# Properties predicted by machine learning for materials that may not exist (not first-principles results)

Task: estimate the ML-r2SCAN+rVV10 result for a-TeZrOx (Te:Zr = 69:31) (remark: a learned potential made the glass).
Answer: formation energy -1.88 eV/atom

Q: What does ML-r2SCAN+rVV10 give for a-Hf₀.₅₈Zr₀.₃₁Ba₀.₁₁Ox (remark: a learned potential made the glass)?
A: The formation energy is -3.68 eV/atom.

Q: What does ML-r2SCAN+rVV10 give for a-Si₀.₃₃Ti₀.₂₆Al₀.₂₂Sr₀.₁₉Ox (remark: a learned potential made the glass)?
A: The formation energy is -3.21 eV/atom.

Task: estimate the ML-r2SCAN+rVV10 result for amorphous Zn75In11Sn11Ga3 oxide (remark: a learned potential made the glass).
Answer: formation energy -1.62 eV/atom

Q: What does ML-r2SCAN+rVV10 give for amorphous Si53Zn34Al13 oxide (remark: a learned potential made the glass)?
A: The formation energy is -2.61 eV/atom.

Task: estimate the ML-r2SCAN+rVV10 result for a-Ge₀.₇₂Al₀.₁₆Ga₀.₁₂Ox (remark: a learned potential made the glass).
Answer: formation energy -1.93 eV/atom

Q: What does ML-r2SCAN+rVV10 give for amorphous aluminum-hydrogen (70 at.% Al and 30 at.% H, 1.951 g/cc) (remark: a learned potential made the glass)?
A: The formation energy is 0.02 eV/atom.

Task: estimate the ML-r2SCAN+rVV10 result for amorphous aluminum lanthanum silicon oxynitride (Al₀.₇₆La₀.₁₅Si₀.₀₉O₀.₉₇₆N₀.₃₇₉) (remark: a learned potential made the glass).
Answer: formation energy -2.71 eV/atom